Machine-learning estimates, not calculations

monoclinic HfO2, interstitial Cr atom next to Fe at an interstitial site by surrogate HSE06 => binding energy (positive if they attract) (between neutral defects) 0.62 eV
corundum (Al2O3), complex of Zn replacing an Al atom and an extra, interstitial Mn atom by surrogate HSE06 => energy gain upon Zn_Al(-1) + Mn_i(+1) → Zn_Al–Mn_i(0) 0.78 eV